Surrogate-model predictions

According to ML-r2SCAN+rVV10, YCuS$_2$(100) [Pnma] with an IrO$_2$(110) [P4$_2$/mnm] overlayer (remark: this method failed a lab check: work of separation) has a work of separation of 2.42 J/m². According to ML-r2SCAN+rVV10, CdTe(100) [F-43m] with a ZrRu(100) [Pm-3m] overlayer (remark: this method failed a lab check: work of separation) has a work of separation of 2.6 J/m². At the ML-r2SCAN+rVV10 level, Pb(100) [Fm-3m] with a Ta$_2$GaC(0001) [P6$_3$/mmc] overlayer shows a work of separation of 2.56 J/m². According to ML-r2SCAN+rVV10, Ca(111) on LiGaO2(010) (β-NaFeO2 structure) (remark: this method failed a lab check: a work of adhesion's change between two substrates) has a work of separation of 2.51 J/m². At the ML-r2SCAN+rVV10 level, P-31m InSiTe3(0001) on I-42d SiO2(110) shows a work of separation of 0.56 J/m². According to ML-r2SCAN+rVV10, Fm-3m HfO2(110) on Pnma SrGd2O4(001) has a work of separation of 1.79 J/m². At the ML-r2SCAN+rVV10 level, C2/m Ni3Sn4(100) on Fm-3m LaN(100) (remark: this method failed a lab check: work of separation) shows a work of separation of 1.84 J/m². According to ML-r2SCAN+rVV10, Pm-3n V3Si(111) on R-3 CaPdF6(01-12) (remark: this method failed a lab check: work of separation) has a work of separation of 5.36 J/m². According to ML-r2SCAN+rVV10, PbO(100) [Pbcm] with a TeO$_3$(0001) [R-3c] overlayer has a work of separation of 1.23 J/m². According to ML-r2SCAN+rVV10, Cu$_3$Ge(100) [Pmmn] with a NiSb(10-10) [P6$_3$/mmc] overlayer has a work of separation of 1.45 J/m². According to ML-r2SCAN+rVV10, Ca$_3$Ti$_2$O$_7$(100) [Cmc2$_1$] with a ZrGe(110) [Pnma] overlayer (remark: this method failed a lab check: work of separation) has a work of separation of 1.16 J/m². At the ML-r2SCAN+rVV10 level, Pm-3m ScPd3(110) on P-42m AgIn5Se8(001) (remark: this method failed a lab check: work of separation) shows a work of separation of 1.64 J/m². According to ML-r2SCAN+rVV10, Pm-3m VTc(111) on Fm-3m BaF2(111) (remark: this method failed a lab check: work of separation) has a work of separation of 1.5 J/m². At the ML-r2SCAN+rVV10 level, Ge(110) [Fd-3m] with a Pm(0001) [P6$_3$/mmc] overlayer (remark: this method failed a lab check: work of separation) shows a work of separation of 2.64 J/m². According to ML-r2SCAN+rVV10, C(111) [Fd-3m] with a Rh(110) [Fm-3m] overlayer (remark: this method failed a lab check: work of separation) has a work of separation of 4.69 J/m². According to ML-r2SCAN+rVV10, K$_2$Se(111) [Fm-3m] with a K$_3$Bi(0001) [P6$_3$/mmc] overlayer has a work of separation of 0.35 J/m². At the ML-r2SCAN+rVV10 level, CaGeN$_2$(001) [I-42d] with a Nb$_2$GaC(0001) [P6$_3$/mmc] overlayer (remark: this method failed a lab check: work of separation) shows a work of separation of 3.34 J/m². At the ML-r2SCAN+rVV10 level, SmSI(0001) [R-3m] with a MoP(10-11) [P-6m2] overlayer (remark: this method failed a lab check: work of separation) shows a work of separation of 0.61 J/m². According to ML-r2SCAN+rVV10, Fm-3m SrS(100) on P-42m AgIn5Se8(001) has a work of separation of 0.54 J/m². At the ML-r2SCAN+rVV10 level, CaMg$_2$N$_2$(0001) [P-3m1] with a RbHoSe$_2$(0001) [R-3m] overlayer shows a work of separation of 0.2 J/m². According to ML-r2SCAN+rVV10, P6/mmm YB2(11-20) on Pm-3m CuAu3(100) has a work of separation of 3.29 J/m². At the ML-r2SCAN+rVV10 level, SrF$_2$(110) covered by Ag(001) (remark: this method failed a lab check: a work of adhesion's change between two substrates) shows a work of separation of 0.46 J/m². According to ML-r2SCAN+rVV10, P63/mmc Ti(10-11) on Fddd TiGe2(010) has a work of separation of 3.86 J/m². According to ML-r2SCAN+rVV10, Ce(111) on Ga-ended Ti2GaC(0001) (211 MAX structure) (remark: this method has passed no lab check, and failed one on pairs that react) has a work of separation of 2.83 J/m².